Estimated by a model fitted to DFT

ML-estimated HSE06 gives a pair made of the Li interstitial and an Al-for-In substitution in monoclinic InGaZnO4 (space group #10) (chemically ordered alloy) a binding energy (Al_In⁰ + Li_i⁺ → (Al_In–Li_i)⁺, energy cost of separating the pair) of 0.14 eV.

ML-HSE06 predicts that Cu migration by the vacancy mechanism in Sc2O3 (space group Ia-3) (bixbyite, on Sc's site, paired with a vacancy of Sc, charge -5) has a migration barrier of 2.07 eV.